According to ML-r2SCANh, Y$_{2}$Lu$_{2}$B$_{2}$O$_{9}$ in Pc (remark: without LO-TO splitting) has a maximum zone-center phonon frequency (no LO-TO splitting) of 1172 cm⁻¹.
According to ML-DFT (r2SCAN), BaFe$_{2}$O$_{4}$ (barium monoferrite) in Fd$\bar{3}$m (remark: without LO-TO splitting) has a maximum zone-center phonon frequency (no LO-TO splitting) of 657 cm⁻¹.